| compound | functional | remark | result |
|---|---|---|---|
| β-Al₀.₂₅In₀.₂₅Ga₁.₅O₃/β-AlGaO₃ heterojunction on a (001) β-Al₀.₅Ga₁.₅O₃ substrate | an ML model of a dielectric-dependent hybrid+SOC | this method failed a lab check | Ec(β-AlGaO₃) - Ec(β-Al₀.₂₅In₀.₂₅Ga₁.₅O₃) 0.96 eV |
| PbHfO₃/SrHf₀.₇₅Sn₀.₂₅O₃ heterojunction on a (001) Ba₀.₅Pb₀.₅Hf₀.₅Ti₀.₅O₃ substrate | an ML model of a dielectric-dependent hybrid+SOC | this method failed a lab check | Ec(SrHf₀.₇₅Sn₀.₂₅O₃) - Ec(PbHfO₃) 1.97 eV |